Estimates, from a fitted model

ML-estimated band gap [eV]
Ba0.92Fe0.08GdCuSe3 | 1.77
SiPbTe3 | 0.79
Na2Ga1.25Al0.75GeTe6 (Fdd2) | 1.27
Cd3S2Br2 | 2.74
LaCdAsO0.97S0.03 | 1.62
K2LiGa3Te6 | 1.48
Ba0.99Cd0.01S (F-43m) | 3.80
ZnI1.95N0.05 | 3.94
Cs2Na3LaIn2I14 | 2.51
Ba2GaFeSe5 (Cmc21) | 1.11
(NH4)2MnBr2I2 | 3.47
Ba4.75Sr0.25Nb4O15 (P-3m1) | 3.82
Sr4CoBi0.1Sb0.9O8 | 1.66
Rb3Mg2Cl7 | 7.44
Rb4FeB3O8 | 3.00
Ag6SI4 | 1.63
NdAgSe2O8 | 3.68
Rb2Ga0.16In1.84Sb2S9 | 2.25
BaCuSb0.7Ag0.3Se3 | 1.42
La2Ir2Pb2O9 | 0.65
Cs2Ga2S6Sn | 2.89
Sr2InO3Cl | 3.79
Cs0.9Rb0.1InTe2 | 1.98
TaS0.2O1.8 | 0.28
Ag0.96GaHg2Na0.04Se4 (I-42m) | 0.66
Cs2Sn(PS3)2 | 2.78
AgNdSe2 | 1.65
Ga6Se7 | 2.10
Tl0.1Cu0.9BS2 | 2.91
Sr2ScSb0.01Ta0.99O6 | 4.47
Ba12Zr3AlP13 | 0.96
Sr0.82Cu0.18Se | 2.39